Estimated by a model fitted to DFT

Within ML-r²SCAN+rVV10, NiSi2(110) on a Ta2AlC(0001) substrate is found to have a work of separation of 4.33 J/m².
Within ML-r²SCAN+rVV10, Ag2ZnSiS4(010) on a ZnO(10-10) substrate is found to have a work of separation of 0.71 J/m².
Within ML-r²SCAN+rVV10, CoB(001) on a BaI2(100) substrate (remark: this method failed a lab check: work of separation) is found to have a work of separation of 0.93 J/m².
Within ML-r²SCAN+rVV10, P63/mmc Ru(0001) on R-3m BaTiF6(11-20) (remark: this method failed a lab check: work of separation) is found to have a work of separation of 0.53 J/m².
Within ML-r²SCAN+rVV10, Rh2S3(100) on a monoclinic Ga2O3(100) substrate is found to have a work of separation of 0.53 J/m².
Within ML-r²SCAN+rVV10, Cu(111) on a CaNb2O4(010) substrate (remark: this method failed a lab check: work of separation) is found to have a work of separation of 1.36 J/m².
TaSi2(10-10) on a HfSe3(001) substrate was studied in ML-r²SCAN+rVV10 (remark: this method failed a lab check: work of separation), where its work of separation equals 1.68 J/m².
PtSi(101) on a CaCd2Sb2(10-11) substrate was studied in ML-r²SCAN+rVV10 (remark: this method failed a lab check: work of separation), where its work of separation equals 1.31 J/m².
Al(100) on a Cu2CdSiTe4(103) substrate was studied in ML-r²SCAN+rVV10 (remark: this method failed a lab check: work of separation), where its work of separation equals 0.83 J/m².
Within ML-r²SCAN+rVV10, SrGa4(101) on a Ca2SnO4(010) substrate (remark: this method failed a lab check: work of separation) is found to have a work of separation of 2.04 J/m².
Within ML-r²SCAN+rVV10, cubic CdS(111)A on a PbTe(111) substrate is found to have a work of separation of 0.51 J/m².
Within ML-r²SCAN+rVV10, P42/mnm MoO2(100) on Fm-3m ScS(100) is found to have a work of separation of 1.8 J/m².